Surrogate-model predictions

* SrSn(010)/Al(110) interface: ML-predicted r²SCAN+rVV10 work of separation per unit area 0.89 J/m2
* TiAlN2(001) [rock salt (100)]/CoSi2(110) interface: ML-predicted r²SCAN+rVV10 work of separation per unit area 2.49 J/m2
* PrMg(100)/LaSeF(10-10) interface: ML-predicted r²SCAN+rVV10 (remark: this method failed a lab check: work of separation) work of separation per unit area 1.34 J/m2
* CuPd(110) on V2C(110) (ζ-Fe2N structure): ML-predicted r²SCAN+rVV10 (remark: this method has passed no lab check, and failed one on pairs that react) interface separation energy 3.93 J/m2
* PtTe(0001)/Mg(0001) interface: ML-predicted r²SCAN+rVV10 work of separation per unit area 0.96 J/m2
* SnSe(010) [Cmcm]/HoNiSb(110) interface: ML-predicted r²SCAN+rVV10 work of separation per unit area 1.11 J/m2
* P42/mnm IrO2(110) on Fm-3m Co(110): ML-predicted r²SCAN+rVV10 work of separation per unit area 2.78 J/m2
* Sc5Ge3(10-11)/Ru(0001) interface: ML-predicted r²SCAN+rVV10 work of separation per unit area 3.39 J/m2
* Pmn21 WTe2(001) on Fm-3m ThN(111): ML-predicted r²SCAN+rVV10 work of separation per unit area 1.88 J/m2
* V3Sn(110)/Rb2HgO2(001) interface: ML-predicted r²SCAN+rVV10 (remark: this method failed a lab check: work of separation) work of separation per unit area 0.38 J/m2
* Pd5B2(201)/tetragonal MoO2(100) interface: ML-predicted r²SCAN+rVV10 work of separation per unit area 1.39 J/m2
* monoclinic MoO2(010)/LuPO4(110) interface: ML-predicted r²SCAN+rVV10 (remark: this method failed a lab check: work of separation) work of separation per unit area 0.99 J/m2
* Pm-3m ScAl3(100) on Fm-3m ZrN(100): ML-predicted r²SCAN+rVV10 work of separation per unit area 1.76 J/m2
* WN(10-10)/YCu5(11-21) interface: ML-predicted r²SCAN+rVV10 work of separation per unit area 2.45 J/m2
* HfB12(111)/rhombohedral LaAlO3(10-11) interface: ML-predicted r²SCAN+rVV10 (remark: this method failed a lab check: work of separation) work of separation per unit area 1.59 J/m2
* Mo3B2(100)/YSe(100) interface: ML-predicted r²SCAN+rVV10 work of separation per unit area 2.35 J/m2
* Fm-3m SrS(100) on Pnnm In4Se3(010): ML-predicted r²SCAN+rVV10 work of separation per unit area 0.28 J/m2
* K2PdCl4(111)/CaBr2(110) interface: ML-predicted r²SCAN+rVV10 work of separation per unit area 0.3 J/m2
* Cu(100)/cubic BN(110) interface: ML-predicted r²SCAN+rVV10 (remark: this method failed a lab check: work of separation) work of separation per unit area 1.45 J/m2
* Nb3Al2C(100)/Tc(10-11) interface: ML-predicted r²SCAN+rVV10 work of separation per unit area 4.93 J/m2
* tetragonal MoO2(001)/rhombohedral Al2O3(01-12) interface: ML-predicted r²SCAN+rVV10 (remark: this method failed a lab check: work of separation) work of separation per unit area 2.83 J/m2
* CoGa3(001)/MgO(100) interface: ML-predicted r²SCAN+rVV10 (remark: this method failed a lab check: work of separation) work of separation per unit area 0.72 J/m2
* Sc3InN(100)/Ag2SiO3(001) interface: ML-predicted r²SCAN+rVV10 (remark: this method failed a lab check: work of separation) work of separation per unit area 2.98 J/m2
* Ni3P(110)/MnPt(001) interface: ML-predicted r²SCAN+rVV10 work of separation per unit area 3.36 J/m2